{"compound": "Cu₉As₃Pd₄Se₂S₆O₁₂", "space_group": "P2₁/c, monoclinic", "system": "bromine replacing oxygen", "method": "ML-r²SCAN with HSE06 band edges", "remark": "further charges may be stable", "transition level above valence band (0/-1) [eV]": 0.92}
{"compound": "single-layer Sb₂Te₃ supported on AuIn₂(111)", "method": "ML-r²SCAN+rVV10", "unrelaxed work of separation [J/m²]": 0.51}
{"compound": "Li4SbNb3O12", "space_group": "P21", "method": "ML-r2SCAN", "static dielectric constant": 30.8}
{"compound": "crystalline CaTi–amorphous Al₂O₃ interface", "method": "ML-r2SCAN", "remark": "a learned potential made the glass", "unrelaxed work of separation [J/m²]": 3.61}
{"compound": "ZnTe", "space_group": "P1", "system": "Zn on Te's site", "method": "ML-r²SCAN+rVV10 with HSE06 band edges", "remark": "further charges may be stable", "transition level above valence band (+1/0) [eV]": 0.81}
{"compound": "non-crystalline Hf₀.₅₂Zr₀.₂₆Si₀.₁₂Ta₀.₁O₂.₀₅", "method": "ML-r²SCAN+rVV10", "remark": "a learned potential made the glass", "density [g/cm³]": 7.45}
{"compound": "Mg₃₂Si₁₅C", "space_group": "Im3̄m, cubic", "method": "ML-r2SCAN", "formation energy [eV/atom]": -0.10}
{"compound": "Ca₃Rh₂Bi₄", "space_group": "C2/m, monoclinic", "method": "ML-r²SCAN+rVV10", "shear modulus [GPa]": 18.3}
{"compound": "Ca₄Y₂Mg₃VN₈", "space_group": "P1, triclinic", "system": "vacant magnesium site, in the growth that favours it most", "method": "ML-r²SCAN with HSE06 band edges", "remark": "further charges may be stable", "formation energy with Fermi level in mid gap [eV]": 1.59}
{"compound": "Ti5Al4B6W3", "space_group": "Cmmm", "method": "ML-r2SCAN", "formation energy [eV/atom]": -0.68}
{"compound": "Sr(001) on VN(110)", "method": "ML-r²SCAN+rVV10", "remark": "this method failed a lab check", "work of separation [J/m²]": 2.13}
{"compound": "Cr", "space_group": "Im3̄m, cubic", "system": "Y as a dilute alloying solute", "method": "ML-r2SCAN", "heat of solution from its element [eV]": 3.23}
{"compound": "InAlAs (In fraction 0.9375)/In₀.₃₁₂₅Al₀.₆₈₇₅As₀.₂₅Sb₀.₇₅ interface grown on MgSe₀.₃₇₅Te₀.₆₂₅(001)", "method": "ML-HSE06 with spin–orbit coupling", "remark": "this method failed a lab check", "hole barrier from the first layer into the second [eV]": -0.17}
{"compound": "MnSb on Ge(001)", "method": "ML-r2SCAN", "interface energy [J/m²]": 1.67}
{"compound": "GaAl3O6", "space_group": "Pna21", "system": "interstitial Li", "method": "an ML model of the study of a defect (r²SCAN, against HSE06's band edges)", "remark": "further charges may be stable", "defect's formation energy in mid-gap, under the growth that favours it [eV]": 1.27}
{"compound": "Cs₂YCuP₂", "space_group": "P4̄m2, tetragonal", "method": "ML-r2SCAN", "static dielectric constant": 12.7}